Estimates for ideal, clean interfaces

cubic MgAg (100) grown on cubic GaP (110) was studied in ML-predicted r²SCAN+rVV10 (remark: this method failed a lab check: work of separation), where its work of separation equals 1.36 J/m².
Within ML-predicted r²SCAN+rVV10, cubic LaRu$_2$ (100) grown on chalcopyrite CaGeN$_2$ (001) (remark: this method failed a lab check: work of separation) is found to have a work of separation of 2.97 J/m².
Within ML-predicted r²SCAN+rVV10, TaN (10$\bar{1}$0) [P$\bar{6}$m2] grown on sillenite Bi$_{12}$SiO$_{20}$ (110) (remark: this method failed a lab check: work of separation) is found to have a work of separation of 1.1 J/m².
Pd(111) on Y-ended YB2(11−21) (aluminium diboride structure) was studied in ML-predicted r²SCAN+rVV10 (remark: this method has passed no lab check, and failed one on pairs that react), where its work of separation equals 3.3 J/m².
Within ML-predicted r²SCAN+rVV10, tetragonal Ti$_2$N (111) grown on rocksaline MgMoN$_2$ (10$\bar{1}$2) (remark: this method failed a lab check: work of separation) is found to have a work of separation of 4.28 J/m².
Within ML-predicted r²SCAN+rVV10, hexagonal WN (10$\bar{1}$2) grown on δ-Ni$_2$Si (101) is found to have a work of separation of 4.49 J/m².
Pm-3m ScAl3(110) on P6/mmm NbAu2(10-10) was studied in ML-predicted r²SCAN+rVV10, where its work of separation equals 3.51 J/m².
Within ML-predicted r²SCAN+rVV10, fcc Cu (110) grown on orthorhombic Ti$_9$Se$_2$ (010) is found to have a work of separation of 2.44 J/m².
α-Ga (111) grown on cubic GaAs (100) was studied in ML-predicted r²SCAN+rVV10 (remark: this method failed a lab check: work of separation), where its work of separation equals 1.3 J/m².
Within ML-predicted r²SCAN+rVV10, fcc Cu (100) grown on tetragonal Ta$_2$Si (211) is found to have a work of separation of 3.86 J/m².
hexagonal Ti$_2$InN (0001) grown on cubic MgPd (110) was studied in ML-predicted r²SCAN+rVV10, where its work of separation equals 3.39 J/m².
Within ML-predicted r²SCAN+rVV10, tetragonal FePt (101) grown on tetragonal CuInSe$_2$ (101) (remark: this method failed a lab check: work of separation) is found to have a work of separation of 1.6 J/m².